Estimates, from a fitted model

# ML-estimated band gap [eV]; ML-estimated Debye temperature [K]
Zn2C0.97Ge0.03: 1.34 485
La2CdSe3S: 2.15 212
K0.94Se2TbTl0.06: 2.77 225
aluminum monoselenide (AlSe): 2.32 243
MgGa1.8In0.2Se4: 2.79 234
ordered FeI0.25Cl0.75O: 2.12 253
Yb2Ta3Tl5S13: 1.37 172
NaCo(OH)3·3H2O (P-1, #2): 3.69 432
Li1.04As0.2Se1.96: 1.52 225
BaNb2V2O11 (R-3m, #166): 2.15 376
N0.001C0.999: 5.43 2223
As3ClO4: 3.99 230
HoHgSe4As: 1.67 175
SrZnSeS: 2.87 273
N2Se0.97Te0.03S2Cl2: 2.42 166
Mg0.04Zn0.96AlPSe: 2.73 354
CsGa6I11: 2.76 115
K3La0.98Ce0.02P2O8: 7.58 399
Na0.95Li0.05FeW2O8 (P2/c, #13): 2.24 375
Er(InSe2)3: 1.18 199
CeBi2ClO4: 2.03 279
Ho2TiS5: 1.11 334
VAg(BrO4)2: 2.20 252
TlSb0.9As0.1P2S6 (P21, #4): 2.29 190
K6HgSb2SeS8: 2.35 178
O0.04N39.96H42: 5.24 311
TbBiP2O8: 4.39 394
LiAl(WO4)2: 4.14 441
Bi0.05Ge0.95Te: 0.63 210
Mg0.4Zn0.6WO4: 3.96 397
Na2GeTe3 (Cmc21, #36): 1.12 150
Zn(SmSe2)2: 1.87 224